# A fitted model's guesses for real and hypothetical materials

Zn4LaSb3O12 in C2/m / ML-r2SCAN / me* 0.70 m_e
Al3Mn on amorphous SiO2 / ML-r2SCAN (remark: a learned potential made the glass; this method failed a lab check) / effective work function (EWF) 3.91 eV